Please note that all values here are machine-learned estimates of the indicated method's results, not actual calculations or measurements. Some random noise has been added.

For a complex of substitutional Cl and the Ta interstitial at nearest-neighbour separation in germanium, the association energy (energy released on pairing, with all species neutral) expected from ML-HSE06 is 2.5 eV.
With exchange and correlation described by ML-HSE06, the incremental binding energy (separate cluster and interstitial minus the combined complex, all neutral) for an interstitial W atom held at the dopant-decorated vacancy Al3V in Ge is 3.5 eV.
Note that the ML-r2SCAN work of separation (relaxed, with the impurity staying on whichever surface gives the lower energy) for an interface holding P at 10.4 atoms per nm² between Fe(110) and α-MoB-type MoB(112) (remark: not checked against measurements) is 2.22 J/m2.
For the segregation energy (energy change on moving the dopant from inside the semiconductor to its most stable interface site) of the O_i defect where Er meets Si(110) (remark: an idealized interface), ML-r2SCAN yields -3.0 eV.
In ML-r2SCAN, the interface segregation energy (lowest-energy interface site minus semiconductor bulk site) associated with Ga on a host lattice site sitting between the CrGe film and the Si(111) surface (remark: an idealized interface) is -1.1 eV.
For reference, the ML-HSE06 neutral complex binding energy for Sb substituting for F in the first coordination shell of substitutional Cr on the Ca site in CaF2 is 6.2 eV.
The entry for one C atom in place of a host O atom and interstitial Pt side by side in rhombohedral LaAlO3 (remark: all defects neutral) records the ML-HSE06 pairwise binding energy as about 5.52 eV.
Result for Cu(111) on V2O5(001) (shcherbinaite structure) with 8.6e14 Mg atoms per square centimetre where the two meet (remark: not checked against measurements), ML-r2SCAN level, relaxed separation work: 1.3 J/m².
Based on ML-r2SCAN, the interface segregation energy (referenced to the dopant inside the semiconductor, negative if the best interface site attracts it) for substitutional Zn on the Si site at the junction of TiCu and Si(001) (remark: an idealized interface) is estimated at -1.6 eV.
